ML estimates (not first-principles results)

At the ML-DFT-LDA level, YAu6Sn in Fm-3m shows a ΔE_f of -0.36 eV atom⁻¹.
At the ML-r2SCAN meta-GGA level, cadmium aluminate in Fd-3m shows a ΔE_f of -2.71 eV atom⁻¹.
According to ML-r2SCAN+rVV10, SrCaN in P21/m has a ΔE_f of -0.84 eV atom⁻¹.
At the ML-r2SCAN meta-GGA level, Fe2MoO3 in P21/m shows a ΔE_f of -1.41 eV atom⁻¹.
At the ML-r2SCAN+rVV10 level, C22H17Hf in C2 shows a ΔE_f of 0.00 eV atom⁻¹.
At the ML-r2SCAN+U level, LaMnO4 in I41/amd shows a ΔE_f of -2.54 eV atom⁻¹.
According to ML-r2SCAN meta-GGA, Nb3Ir4Zn in P4/mmm has a ΔE_f of -0.54 eV atom⁻¹.
At the ML-r2SCAN meta-GGA level, La4AuPa3As4O4 in P-4m2 shows a ΔE_f of -2.39 eV atom⁻¹.
According to ML-r2SCAN meta-GGA, CsCa2FeNi3Rh in Imma has a ΔE_f of -0.02 eV atom⁻¹.
At the ML-r2SCAN+rVV10 level, Mn13H10O4 in P-1 shows a ΔE_f of -0.58 eV atom⁻¹.
At the ML-r2SCAN+rVV10 level, Sr14In7Cu3Ge7As9 in R3 shows a ΔE_f of -0.85 eV atom⁻¹.
According to ML-r2SCAN meta-GGA, Ni2Pd6Cu in Fmmm has a ΔE_f of -0.02 eV atom⁻¹.
According to ML-r2SCAN meta-GGA, Cr31SbO48 in R3 has a ΔE_f of -2.34 eV atom⁻¹.
According to ML-r2SCAN+rVV10, RbTa5Ge8 in P-421m has a ΔE_f of -0.19 eV atom⁻¹.
According to ML-r2SCAN meta-GGA, Ca2Hf4UBe2N10 in P-1 has a ΔE_f of -1.61 eV atom⁻¹.
At the ML-r2SCAN meta-GGA level, Nb5Al9B6Mo13W6 in P-43m shows a ΔE_f of -0.34 eV atom⁻¹.
According to ML-r2SCAN+rVV10, InSnF3 in Cmc21 has a ΔE_f of -2.19 eV atom⁻¹.
According to ML-r2SCAN+rVV10, CuSiBiTe11PdPb7 in P212121 has a ΔE_f of -0.32 eV atom⁻¹.
At the ML-DFT (PBEsol) level, SrLaC4 in I41/amd shows a ΔE_f of -0.12 eV atom⁻¹.
According to ML-HSE06 hybrid DFT, Ag8MgSc6GeS16 in P2/m has a ΔE_f of -1.16 eV atom⁻¹.
According to ML-r2SCAN+rVV10, LiHCS3 in P-1 has a ΔE_f of -0.32 eV atom⁻¹.
According to ML-r2SCAN meta-GGA, K2Er2B2SeO10 in P4/nmm has a ΔE_f of -2.50 eV atom⁻¹.
At the ML-r2SCAN meta-GGA level, ZrCuAu in P21/m shows a ΔE_f of -0.41 eV atom⁻¹.
At the ML-r2SCAN meta-GGA level, Ti16Ga3Re2Ag3 in P1 shows a ΔE_f of -0.21 eV atom⁻¹.